Hf2ZrSn2N5 (I4/mmm) was studied in ML-DFT-r2SCAN, where its bulk modulus equals 114 GPa.
Mo<sub>3</sub>C<sub>2</sub>Cl (P-3m1, #164) was studied in ML-DFT-PBEsol, where its bulk modulus equals 118 GPa.
Ca<sub>4</sub>Y<sub>3</sub>Si<sub>8</sub>Ir<sub>3</sub>Rh<sub>4</sub> (P4/mmm, #123) was studied in ML-DFT-r2SCAN, where its bulk modulus equals 106 GPa.
Cu<sub>3</sub>Rh<sub>4</sub>As (I4/mmm, #139) was studied in ML-DFT-r2SCAN, where its bulk modulus equals 211 GPa.
KMgPO4·6H2O (Pmn21) was studied in ML-r²SCAN+rVV10, where its bulk modulus equals 38.5 GPa.
Within ML-r²SCAN+rVV10, InCd<sub>2</sub>PS<sub>2</sub> (C2/c, #15) is found to have a bulk modulus of 59 GPa.
Within ML-DFT-r2SCAN, PtGa (Im-3m, #229) is found to have a bulk modulus of 173 GPa.
Within ML-r²SCAN+rVV10, CH<sub>4</sub>BaN<sub>6</sub>O<sub>4</sub> (P-1, #2) is found to have a bulk modulus of 35.7 GPa.
Within ML-DFT-r2SCAN, V3Mo3SnSi (R3) is found to have a bulk modulus of 221 GPa.
Within ML-DFT-r2SCAN, Sc3HfSi4O13N (P2/m) is found to have a bulk modulus of 169 GPa.
Fe5Cu3 (Im-3m) was studied in ML-DFT-PBEsol, where its bulk modulus equals 184 GPa.
Within ML-DFT-r2SCAN, BeCa<sub>3</sub>C (P-4m2, #115) is found to have a bulk modulus of 30.2 GPa.
LaNa<sub>3</sub>As<sub>2</sub> (P-3m1, #164) was studied in ML-DFT-r2SCAN, where its bulk modulus equals 41.1 GPa.
GaNiZr<sub>6</sub> (Pm-3, #200) was studied in ML-DFT-r2SCAN, where its bulk modulus equals 107 GPa.
Co<sub>2</sub>SrC<sub>2</sub> (I4/mmm, #139) was studied in ML-DFT-r2SCAN, where its bulk modulus equals 137 GPa.
W<sub>6</sub>V<sub>5</sub>Nb (Immm, #71) was studied in ML-DFT-r2SCAN, where its bulk modulus equals 257 GPa.